Estimates from a network trained on simulations for possibly hypothetical materials.

Calculations on (C8H14N2)Cl2 [I4mm] with ML-r2SCAN+rVV10 yield an effective mass of electrons of 3.3 m0.
With ML-r2SCAN, over all directions, we obtain for Zn4TeS3 [P3m1] an effective mass of electrons of 0.195 m0.
With ML-r2SCAN+U, we obtain for barium gadolinium uranium oxide (Ba2GdUO6) [Fm-3m] an effective mass of electrons of 3.2 m0.
With ML-r²SCAN, we obtain for KP2AuN2 [P42/mnm] an effective mass of electrons of 0.39 m0.
With ML-r²SCAN, we obtain for LiCu7Ge8O8N8 [Cm] an effective mass of electrons of 0.57 m0.
With ML-r²SCAN, we obtain for lead yttrium zirconium oxide (PbY2ZrO6) [C222_1] an effective mass of electrons of 1.01 m0.
With ML-r2SCAN+U, we obtain for cesium thallium uranium chloride (Cs2TlUCl8) [P2/m] an effective mass of electrons of 14.0 m0.
With ML-r²SCAN, we obtain for rubidium silver ruthenium fluoride (Rb10Ag2Ru3F34) [P2_1] an effective mass of electrons of 24.2 m0.
Calculations on Ba4Na2AsH7 [P-1] with ML-r²SCAN yield an effective mass of electrons of 0.82 m0.
With ML-r2SCAN+rVV10, we obtain for Rb2NaCaCl5 [Cmc21] an effective mass of electrons of 0.51 m0.
With ML-r²SCAN, we obtain for RbSrCa2NiF10 [C2/m] an effective mass of electrons of 15.5 m0.
With ML-r2SCAN+U, we obtain for cobalt manganese oxide (CoMn2O5) [Cmcm] an effective mass of electrons of 1.53 m0.